Surrogate-model predictions for materials that may not exist:

ML-r²SCAN run on AgBiIn5 (No. 123) finished: minimum plasma frequency = 6.65 eV
ML-r²SCAN run on Rb(BrF5)2(HF2) (No. 140) finished: effective mass of electrons along the crystallographic c axis = 3.9 m₀
ML-r²SCAN run on LaAg7V5 (No. 44) finished: L* (CIELAB colour) = 80.3
ML-r²SCAN run on BaTe5In6 (No. 65) finished: best-axis ρλ = 24.4 ×10⁻¹⁶ Ω m²
ML-r²SCAN run on CaPt3Ga6 (P21/m) finished: Im ε_inter at ħω = 2 eV = 17.2
ML-r²SCAN+U run on NaPa3Tl2W2O16 (C2) finished: vibrational free energy F_vib at T = 1000 K = -277 meV atom⁻¹
ML-r²SCAN run on Ra2Co2SiO7 (No. 4) finished: energy harvesting figure of merit in the optimum orientation = 2.82 GPa
ML-r²SCAN+rVV10 run on Sc2GeSe4 (C2/m) finished: first-order pressure coefficient of the electronic gap = -63 meV/GPa
ML-r²SCAN shifted to the HSE06 gap run on Na2Al2SiS6 (Cc) finished: estimated absorption edge offset above Eg = 0.331 eV
ML-r²SCAN+rVV10 shifted to the HSE06 gap run on YSeI (No. 59) finished: α_direct at λ = 589 nm = 0.0 per μm
ML-r²SCAN run on Be2Sn (No. 225), absolute temperature 300 K finished: 100 × κC/(κP + κC) = 0.6
ML-r²SCAN+rVV10 run on film of cubic RhSi(110) on tetragonal CdGeAs2(110) finished: d_min (film–substrate) = 2.32 Å